Estimated by a model fitted to DFT

Substitutional As on the C site immediately neighbouring one Li atom in an interstitial position in C (Fd-3m) was studied in ML-HSE06, where its binding energy (positive if they attract) (Fermi level at the valence band's top) equals -1 eV. Mo on Al's site next to interstitial vanadium (V, which isn't a vacancy) in α-Al2O3 (R-3c) was studied in estimated HSE06, where its pair binding energy (positive means attraction) for Mo_{Al}• + vanadium_{i}• → (Mo_{Al}–vanadium_{i})•• equals 0.71 eV. A complex of vanadium at an interstitial site and substitutional In on the Ge site in rutile germanium(IV) oxide was studied in surrogate HSE06, where its binding energy of the complex (Fermi level in the middle of the gap, energy released on pairing) equals 1.52 eV. F on O's site next to interstitial Cu in wurtzite BeO was studied in ML-estimated HSE06 (remark: shallow levels aren't counted), where its distance of the +2/0 level below the conduction band equals 3.62 eV. Within estimated HSE06, vacancy-mediated strontium diffusion in In2O3 (Ia-3) (bixbyite, on In's site, paired with a vacancy of In, charge -4) is found to have a migration barrier of 2.23 eV. Within ML-HSE06, a Ti_B substitution beside Be substituting for B in bulk hexagonal BN is found to have an energy released by the reaction Be_B(-1) + Ti_B(0) → Be_B–Ti_B(-1) of 0.25 eV. Within ML-estimated HSE06, Sb at a Si site paired with an extra, interstitial Mn atom in diamond cubic Si is found to have a binding energy for all-neutral constituents of 0.2 eV. A Ni interstitial beside Si at a Ga site in β-Ga2O3 was studied in ML-HSE06 (remark: shallow levels aren't counted), where its position of the +2/+1 level above the VBM equals 2.83 eV.